Surrogate-model predictions

Within surrogate r2SCAN+rVV10, CaAg(010) (Cmcm) grown on PaIr$_3$(100) (Pm-3m) is found to have a work of interfacial separation of 2.9 J m-2. Within surrogate r2SCAN+rVV10, CoSn(10-10) (P6/mmm) grown on AgGaS$_2$(110) (I-42d) (remark: this method failed a lab check: work of separation) is found to have a work of interfacial separation of 1.62 J m-2. Within surrogate r2SCAN+rVV10, Pb(001) on a PbWO$_4$(001) substrate (remark: this method failed a lab check: a work of adhesion's change between two substrates) is found to have a work of separation (WoS) of 0.42 J m-2. Within surrogate r2SCAN+rVV10, BeS(110) (F-43m) grown on La$_4$Ti$_3$O$_{12}$(0001) (R-3) is found to have a work of interfacial separation of 0.54 J m-2.